# Predictions of a model fitted to DFT for real and hypothetical materials (not first-principles results)

Crystal & Symmetry & Case & Theory & Remark & Result \\
\hline
triclinic ZrTiO$_4$ & P$\bar{1}$ & substitutional Br impurity at the O site (BrO) & ML-HSE06 & further charges may be stable & transition level above valence band (+1/0) 3.93 eV \\
CaCo2RhCu9Sb3 & P4/mmm & (113) surface & ML-RPBE & - & adsorption energy of H by RPBE -0.41 eV \\
rhombohedral Mg$_7$Ag$_{12}$Zn(11$\bar{2}$0) surface & R3m & - & ML-r2SCAN & - & adsorption energy of NH3 by r2SCAN -0.94 eV \\
rhombohedral CsSrCuBr$_4$ & R$\bar{3}$ & - & ML-r2SCAN+rVV10 & - & hole mass 9.3 m_e \\